Values estimated by a neural network for known or invented materials:

With ML-r²SCAN+rVV10, we obtain for C<sub>2</sub>H<sub>8</sub>N<sub>4</sub>O<sub>4</sub>Te [#2] a DOS effective mass m*<sub>DOS</sub> (holes) of 7.6 m_0. With ML-r²SCAN+rVV10 with HSE06 band edges, we obtain for Si<sub>2</sub>N<sub>2</sub>O (100) (Cmc2<sub>1</sub>) with a Bi (01-12) (R-3m) overlayer (remark: this method failed a lab check) a hole barrier height of 2.96 eV. With ML-HSE06, we obtain for KYbSb [#129] a predicted smallest direct gap including spin–orbit coupling (SOC) of 1.08 eV. With ML-r²SCAN, we obtain for YTi<sub>2</sub>Co<sub>9</sub> [#123] a largest intraband plasma frequency of 3.63 eV.